Predictions of a model fitted to DFT for known or invented materials:

According to ML-r2SCAN+rVV10, C$_{16}$H$_{40}$CuN$_{14}$ (space group I4/m, No. 87) has an electron mass (in the ab plane) of 19.9 m_e.
At the ML-r2SCAN level, Hf$_{5}$Rh$_{4}$Zn (space group P4/mmm, No. 123) shows a plasmonic quality −ε1/ε2 at 633 nm of 0.40.
At the ML-r2SCAN level, Ca$_{6}$Ga$_{4}$Co$_{6}$Si$_{9}$Ge (space group Imm2, No. 44) shows a transverse sound speed of 3.63 km/s.
According to ML-r2SCAN, Y3LaPd4 (space group P4/mmm) has an interband ε2 (1 eV) of 10.0.